| compound | space group | theory | estimated band-gap energy [eV] |
|---|---|---|---|
| YIn3S6 | #11 | ML-HSE06 | 2.02 |